Estimated by a model fitted to DFT

P6/mmm scandium diboride (11-20) on P63/mmc PtSn (10-10) was studied in ML-estimated r²SCAN+rVV10, where its W_sep equals 2.8 J/m^2.
Within ML-estimated r²SCAN+rVV10, Im-3m vanadium (110) on I-43m Pd16S7 (110) is found to have a W_sep of 4.6 J/m^2.
Fm-3m zirconium dodecaboride (100) on Fd-3m HfMo2 (110) was studied in ML-estimated r²SCAN+rVV10, where its W_sep equals 5.5 J/m^2.
Within ML-estimated r²SCAN+rVV10, Au(111) on Ti-ended Ti2AlN(0001) (211 MAX structure) (remark: this method has passed no lab check, and failed one on pairs that react) is found to have a W_sep of 4.6 J/m^2.
Imma zinc orthostannate (001) [spinel (100)] on P3m1 CuScS2 (11-20) was studied in ML-estimated r²SCAN+rVV10, where its W_sep equals 1.5 J/m^2.
Within ML-estimated r²SCAN+rVV10, C2/m Hf2Te(001) on I-43m Pd16S7(110) is found to have a W_sep of 2.3 J/m^2.
Fm-3m actinium (110) on Im-3m iron (110) was studied in ML-estimated r²SCAN+rVV10, where its W_sep equals 2.5 J/m^2.
Fm-3m dysprosium dihydride (110) on P-6m2 tungsten carbide (10-10) was studied in ML-estimated r²SCAN+rVV10, where its W_sep equals 2.6 J/m^2.
Sr(111) on BaSO4(100) (baryte structure) was studied in ML-estimated r²SCAN+rVV10 (remark: this method failed a lab check: a work of adhesion's change between two substrates), where its W_sep equals 1 J/m^2.
Pm-3m CoAl(100) on P212121 BeO2H2(001) was studied in ML-estimated r²SCAN+rVV10 (remark: this method failed a lab check: work of separation), where its W_sep equals 1.1 J/m^2.
Within ML-estimated r²SCAN+rVV10, Pm-3m LaPd3(111) on Pm-3m TmAu(111) is found to have a W_sep of 2.5 J/m^2.
Fm-3m La(100) on P63mc GaN(11-20) was studied in ML-estimated r²SCAN+rVV10 (remark: this method failed a lab check: work of separation), where its W_sep equals 2.9 J/m^2.